Estimates, from a fitted model

Columns: ML-estimated highest phonon frequency [wavenumbers]; ML-estimated Young's modulus [gigapascals]; ML-estimated Debye temperature [K]; ML-estimated ΔH_f [eV/atom]
RbGa(BH2)4 2766 18.5 265 -0.24
Rb2HZn(CN)6 2570 12.4 164 -0.05
Ni3Mn3N8 892 179 474 -0.04
Rb4HgP2 339 19.5 144 -0.47
ZnCuO2 592 119 386 -1.27
Sr2W3S8 (No. 15) 438 77 254 -1.25
HLu(SO4)2 (No. 12) 1954 61 338 -2.08
NbIrSe4 (Pmn21) 298 69 212 -0.66
KTi2N3 800 166 510 -1.39
YTiSe3 266 80 254 -1.68
O2PdZn 621 142 384 -1.16
CCsOP 1970 16.3 147 -0.91
AlSBr 548 22.5 192 -1.39
Na2In3Ni6Sb5O24 770 185 486 -1.65
CuWC2 945 278 414 0.14
Si3GeSe4 491 35.9 214 -0.42